Surrogate-model predictions

Formula  Functional  W_sep [J/m²]
film of ZrRu(111) [Pm3̄m] on TiSi₂(001) [Fddd]  ML-predicted r2SCAN+rVV10  4.56